Output of a DFT surrogate for real and hypothetical materials (not calculations).

crystal; space group; method; distance to the next conduction band of its spin [eV]
triclinic LiCrVAs2O10H2; P1; ML-r²SCAN+U; 0.16